GaCdY3S7 in P2_1
functional: ML-r2SCAN
effective d33 along the optimum direction: 11.9 pC/N

Hf3Ni4Bi2Sb2 in I-42m
functional: ML-r2SCAN
effective d33 along the optimum direction: 0.6 pC/N

Ta9NbO25 in Pc
functional: ML-r2SCAN
effective d33 along the optimum direction: 1.7 pC/N

BiN2 in Pna2_1
functional: ML-r2SCAN
effective d33 along the optimum direction: 21.3 pC/N

ordered AlAgTe0.875Se0.125S in Cc
functional: ML-r2SCAN
effective d33 along the optimum direction: 5.6 pC/N

SnP2Se3S3 in R3
functional: ML-r²SCAN+rVV10 and r²SCAN
effective d33 along the optimum direction: 3.2 pC/N

ordered AgAlTe0.5S1.5 in C2
functional: ML-r²SCAN+rVV10 and r²SCAN
effective d33 along the optimum direction: 7.1 pC/N

NiGa4O7 in Pmn2_1
functional: ML-r2SCAN
effective d33 along the optimum direction: 7.0 pC/N